Predictions of a model fitted to DFT for real and hypothetical materials:

compound & symmetry & theory & result \\
\hline
Sb2P5O16 & Pc & ML-r2SCAN & hole mass 9 m_e \\
Re3CoRu2B9 & P3m1 & ML-r2SCAN & formation energy -0.3 eV/atom \\